Estimates, from a fitted model

For each compound: ML-estimated band gap [eV]; ML-estimated Debye temperature [K]
Na<sub>3</sub>PW<sub>3</sub>O<sub>13</sub> | 3.74, 322
Cd<sub>0.28</sub>Zn<sub>0.72</sub>Se | 2.30, 241
Sr<sub>2</sub>LuInS<sub>5</sub> | 2.96, 266
Mn<sub>3</sub>SeS<sub>6</sub> | 1.74, 318
La<sub>3</sub>GaCuTe<sub>7</sub> | 0.96, 195
KTl3S2 | 1.49, 121
Lu<sub>2</sub>Ba<sub>3</sub>FeO<sub>10</sub> | 1.57, 350
Bi1.99Sb0.01O3 | 2.84, 227
GaTe2As | 0.80, 210
Er<sub>0.02</sub>Lu<sub>1.98</sub>MgS<sub>4</sub> | 3.27, 268
AlO<sub>5</sub>Pb<sub>2</sub> | 1.96, 335
Nd<sub>1.12</sub>La<sub>0.88</sub>Zr<sub>2</sub>O<sub>7</sub> | 4.85, 500
SrHgSn<sub>0.25</sub>Ge<sub>0.75</sub>S<sub>4</sub> | 2.86, 221
Y<sub>3</sub>FeS<sub>6</sub> | 1.35, 317
KNa2SbS3 | 2.64, 220
KNaCr<sub>2</sub>O<sub>7</sub> | 2.29, 288